# Surrogate-model predictions for possibly hypothetical materials

Formula; Symmetry; System; Theory; Remark; Result
Ta; Im-3m; dilute Zr solute; ML-DFT (r2SCAN); -; heat of solution from its element 0.7 eV
In0.3125Al0.3125Ga0.375As0.3125P0.6875/Si0.34375Ge0.5625Sn0.09375 heterostructure on Si0.21875Ge0.78125(001); -; -; ML-HSE06 with spin–orbit coupling; this method failed a lab check; hole barrier from the first layer into the second -0.9 eV
NpCa4S6; R-3c, #167; -; ML-r2SCAN+rVV10; -; predicted band gap 1.4 eV
single-layer SnS contacted by Zn(0001); -; -; ML-r2SCAN+rVV10; -; unrelaxed work of separation 0.5 J/m²
a-La0.39As0.24Te0.37; -; -; ML-DFT (r2SCAN); a learned potential made the glass; static dielectric constant 25
a-Ge0.47Te0.25Se0.28; -; -; ML-r2SCAN with HSE06's shift; "a learned potential made the glass; this method failed a lab check"; predicted Tauc gap 0.6 eV
AlCa3As3; Cmc2_1, #36; (131) slab, from the bulk band edges; ML-r2SCAN+rVV10; -; ionization potential 3.9 eV
amorphous SiO2/HfO2 interface modified by an oxide layer of 75 at.% Li and 25 at.% Dy on a cation basis; -; -; ML-DFT (r2SCAN); "a learned potential made the glass; this method failed a lab check; the HfO2 is largely crystalline"; threshold shift -0.76 V
amorphous SiO2/HfO2 interface modified by an oxide layer of 75 at.% Ho and 25 at.% Tl on a cation basis; -; -; ML-DFT (r2SCAN); "a learned potential made the glass; this method failed a lab check; the HfO2 is largely crystalline"; threshold shift -0.56 V
hexagonal NbN(10-10)/triclinic In4Sn3O12(001) stack, lattice match 2; -; -; ML-r2SCAN+rVV10 with HSE06 band edges; this method failed a lab check; electron barrier -0.3 eV
a-Al2O3–AuMo interface; -; -; ML-DFT (r2SCAN); "a learned potential made the glass; this method failed a lab check"; effective work function 4.5 eV
YLiS2; P-3m1, #164; -; ML-r2SCAN+rVV10; -; predicted band gap 2.3 eV